According to ML-r2SCAN, Al₂₃Cr₂PrPtSc₆ in I4₁md has an interband ε2 (0.75 eV) of 51.

According to ML-r2SCAN, Ag₅In₅YZn₁₄Zr in Imm2 has an interband ε2 (0.75 eV) of 80.

According to ML-r2SCAN, GaNbTi in P6₃/mmc has an interband ε2 (0.75 eV) of 41.

At the ML-r2SCAN level, Ba₁₀In₃La₂Mg₁₃ in Fmm2 shows an interband ε2 (0.75 eV) of 49.

At the ML-r2SCAN level, Rh₂SnY in P2₁/m shows an interband ε2 (0.75 eV) of 35.

According to ML-r2SCAN, CrTa₃W₂ in Cmmm has an interband ε2 (0.75 eV) of 50.

According to ML-r2SCAN, Ni₅W₈Zn in I4/mmm has an interband ε2 (0.75 eV) of 66.

At the ML-r2SCAN level, AlInNb in Cmcm shows an interband ε2 (0.75 eV) of 25.

According to ML-r2SCAN, Mg₃PdSi₂Y₃ in P-62m has an interband ε2 (0.75 eV) of 27.

According to ML-r2SCAN, ZrTi2Mo in P4/mmm has an interband ε2 (0.75 eV) of 53.

According to ML-r2SCAN, AuCu₈GaZn in C2/m has an interband ε2 (0.75 eV) of 38.

At the ML-r2SCAN level, C₂CuLu₄Zn in P-6m2 shows an interband ε2 (0.75 eV) of 27.